Rough figures, taken from calculations and perturbed at random.

For the hole barrier of RhSi in contact with Si(100), with Li segregated at the interface (remark: this method failed its lab check), approximate r²SCAN with HSE06 band edges yields 0.0 eV.
Modelling the In–vacancy complex (In(Sn)–V(O)) in tetragonal SnO with approximate HSE06, one finds that the binding energy (positive if they attract) (between neutral defects) is about 0.25 eV.
According to approximate r²SCAN (Ansatz, on a learned potential's structure, coarse mesh), the segregation energy per defect for a Σ27(552) grain boundary in Mo with S at interstitial site 1 equals -2.52 eV.
The hole barrier for CuSe2(010) on top of YN(100) (remark: this method failed a lab check: a barrier's change between two metals on one substrate), according to approximate r²SCAN+rVV10 with HSE06 band edges, is 0.50 eV.
Within the approximate HSE06 approximation, the metastable transition level below conduction band (-4/-5) for the C–C complex (C(Al)–C(Al)) in corundum (Al2O3) (remark: C_Al–C_Al(-4) may not be converged) takes the value -0.19 eV.
In the case of a Σ13(320) grain boundary in Rh with S in hole 1 and P for its roomy atom and P for its tight atom, the segregation energy per defect from approximate r²SCAN (Ansatz, on a learned potential's structure, mesh ang: 32) is -1.87 eV.
Modelling beryllium sitting on gallium or indium sites where the In0.5Ga0.5As layer meets the underlying InP(001) (0.72×10¹⁴ per cm²) with approximate r²SCAN, one finds that the segregation energy (from the interior of In0.5Ga0.5As) is 0.03 eV.
For a-Nb2Si2O9 on a 4H-SiC substrate (remark: a learned potential made the glass; this method failed a lab check: barrier for electrons), the electron barrier at the approximate r²SCAN with hybrid band edges level of theory is about 0.57 eV.
For the migration barrier (along [0 1 0]) of Ag migration by the interstitial mechanism in YF3 (Pnma, orthorhombic, charge 0, unpaired electrons: 1), approximate r²SCAN yields about 0.49 eV.
The predicted conduction offset (film less substrate) for ferroelectric orthorhombic HfO2(100)/ScAlN2(010) [wurtzite (10-10)], using approximate r²SCAN+rVV10 with HSE06 band edges, is -0.7 eV.
Approximate HSE06 transition level below conduction band (+2/0) for the O–O complex (O(i)–O(i)) in hexagonal La2O3 (No. 164): about 3.7 eV.
[approximate r²SCAN] The upper bound on the migration barrier (within the (1 0 0) plane) for vacancy-mediated Zr diffusion on the Hf sublattice in monoclinic HfO2 (4- charge state) is 3.18 eV.
For reference, the approximate r²SCAN+rVV10 with HSE06 band edges electron barrier from the lower sheet into the upper for a MoSi2N4/GeSe heterobilayer is -0.26 eV.
